Rough figures, taken from calculations and perturbed at random.

For the 2D heterostructure bismuth oxychloride/CdPSe<sub>3</sub> (remark: this method failed a lab check: barrier for holes), the E<sub>v</sub>(CdPSe<sub>3</sub>) - E<sub>v</sub>(BiOCl) expected from approximate r2SCAN+rVV10 with HSE06 band edges is about 2.34 eV.
Applied to diffusion of Ga-site Hf via Ga vacancies in zinc-blende gallium(III) phosphide (doubly negative), approximate r2SCAN gives the maximum saddle-point energy of jumps in which the solute moves as 0.7 eV.
According to approximate HSE06, the metastable (0/1+) defect level below the bottom of the conduction band for V<sub>Sr</sub>–F<sub>O</sub> in tetragonal strontium titanium oxide (remark: sensitive to the host's soft mode; the perfect host can distort, which the reference lacks) equals 2.47 eV.
The approximate HSE06+SOC functional places the E<sub>v</sub>(CdS<sub>0.125</sub>Se<sub>0.5625</sub>Te<sub>0.3125</sub>) - E<sub>v</sub>(MgS<sub>0.5</sub>Te<sub>0.5</sub>) for CdS<sub>0.125</sub>Se<sub>0.5625</sub>Te<sub>0.3125</sub>/MgS<sub>1−x</sub>Te<sub>x</sub> (x = 0.5) on a (001) ZnTe substrate at about 0.15 eV.
Modelling orthorhombic cadmium diphosphide (100) on a rhombohedral Ba<sub>3</sub>P<sub>2</sub>O<sub>8</sub>(01-15) substrate with approximate r2SCAN+rVV10 with HSE06 band edges, one finds that the E<sub>c</sub>(CdP<sub>2</sub>) - E<sub>c</sub>(Ba<sub>3</sub>P<sub>2</sub>O<sub>8</sub>) is about -2.26 eV.
Method: approximate r2SCAN+rVV10 with HSE06 band edges; property: E<sub>v</sub>(RbBr) - E<sub>v</sub>(GaAs); structure: cubic rubidium bromide (110) on a cubic gallium arsenide (110) substrate; value: about -3.79 eV.
Result for V<sub>N</sub>–Ca<sub>Ga</sub> in wurtzite gallium(III) nitride, approximate HSE06 level, complex binding energy (neutral defects, positive means attraction): 3.74 eV.
Our approximate HSE06 estimate of the (2+/3+) defect level above the top of the valence band for V<sub>O</sub>–Zr<sub>Y</sub> in C-type yttrium(III) oxide is about 3.1 eV.
Property: n-type SBH; system: the interface between lead and AlGaSb<sub>2</sub>(001) (remark: this method failed a lab check: a barrier's change between two contacts on one III–V crystal; this method failed a lab check: a barrier's change between two nitrides or other such compounds on Si or Ge); approximate r2SCAN with HSE06 band edges value: about 1.20 eV.
The approximate r2SCAN data give the interface segregation energy with respect to a bulk-like site in Si<sub>0.25</sub>Ge<sub>0.75</sub> for Ge on (001)-oriented Si<sub>0.25</sub>Ge<sub>0.75</sub> with Ga occupying Ge or Si lattice sites at the interface (0.79×10¹⁴ per cm²) (remark: the alloy is an ordered stand-in) as -0.11 eV.
The complex binding energy (neutral defects, positive means attraction) that approximate HSE06 assigns to Ta<sub>Hf</sub>–S<sub>O</sub> in monoclinic hafnium dioxide (remark: a level of S_O–Ta_Hf may be missing) is 0.61 eV.
Within the approximate r2SCAN approximation, the interface segregation energy with respect to a bulk-like site in GaAs for O_As or O_P at the In<sub>0.5</sub>Ga<sub>0.5</sub>P/GaAs(001) interface (1.56×10¹⁴ per cm²) takes the value -0.58 eV.
The approximate r2SCAN+rVV10 with HSE06 band edges p-type SBH for a cubic yttrium monoselenide (100)/rhombohedral Bi<sub>4</sub>Te<sub>3</sub>(10-11) Schottky contact (remark: this method failed a lab check: a barrier's change between two metals on one substrate) is about -0.28 eV.
Applied to diffusion of interstitial Hf in zinc-blende indium(III) phosphide (net charge +4), approximate r2SCAN gives the migration energy (E<sub>m</sub>) for three-dimensional transport as about 2.18 eV.
With exchange and correlation described by approximate HSE06, the complex binding energy (E<sub>F</sub> at the VBM, positive means attraction) for Y<sub>Zr</sub>–Y<sub>Zr</sub> in zircon-type ZrSiO<sub>4</sub> is about -0.56 eV.
